Estimates, from a fitted model

For each compound: ML-estimated bandgap [eV]; ML-estimated enthalpy of formation [eV/atom]; ML-estimated high-frequency dielectric constant; ML-estimated hardness [GPa]
P1 CsH2(ClO3)3 7.6 -0.50 2.44 1.08
RbSbSe2O7 4.3 -1.4 3.22 2.18
Ba₂.₉Eu₀.₁Ho₂P₄S₁₆ 3.2 -1.4 4.82 2.33
GaN₀.₉₉₉₇C₀.₀₀₀₃ 3.4 -0.75 5.1 15.7
Rb₄Nd₂Cd₂Se₅O₁₄ 4.3 -1.8 3.33 2.43
Mo0.99Pt0.01S2 1.8 -1.0 12.5 5.5
RbLaTe3O8 3.6 -1.8 3.84 3.21
Cs₃SMn₃Se₉ 1.4 -0.9 5.5 1.25
SnAsSe 0.8 -0.26 17.0 1.08
Ba3Li2(SnS4)2 2.7 -1.6 5.0 2.31
Ba2GdO5 4.0 -2.8 3.77 3.88
Y₂MoI₂O₁₁ 3.3 -2.0 4.29 3.71
Si₀.₉₇Sn₀.₀₃F₄ 10.6 -3.3 1.60 2.23
Rh₀.₀₉₃Al₀.₈₃₇O₂ (#191) 2.9 -2.6 3.61 15.5
Ba₀.₈Sr₀.₂Fe₁.₇₉Se₃ 0.29 -1.1 7.7 1.63
Sc₁.₉As₀.₁O₃ 5.3 -3.8 4.01 11.1
RuS₁.₉Te₀.₀₂ 1.4 -0.70 13.3 18.1
Sr₂PCuS₄ 2.5 -1.4 5.6 3.03
Ga₀.₀₁Ag₀.₉₉In₅Te₈ 0.66 -0.37 9.0 1.44
Li₂BaSiS₄ 4.2 -1.6 4.40 2.89
TeBr₂ 1.9 -0.32 6.3 0.75
Ba₀.₉₅Sr₀.₀₅AgScTe₃ 1.1 -1.3 8.7 1.68
KSmGeS4 3.1 -1.5 4.90 2.23
Lu₂O₂.₇S₀.₃ 4.9 -3.8 4.01 9.1